formula  theory  result
In0.75Al0.25P/In0.25Al0.75As0.5Sb0.5 on InP(001)  ML-HSE06 + spin-orbit coupling  predicted band gap E<sub>g</sub> of In<sub>0.25</sub>Al<sub>0.75</sub>As<sub>0.5</sub>Sb<sub>0.5</sub> 1.4 eV
In<sub>0.125</sub>Al<sub>0.375</sub>Ga<sub>0.5</sub>N/GaN, coherently strained to (0001)-oriented Mg<sub>0.375</sub>Zn<sub>0.625</sub>O  ML-HSE06 + spin-orbit coupling  predicted band gap E<sub>g</sub> of GaN 3.1 eV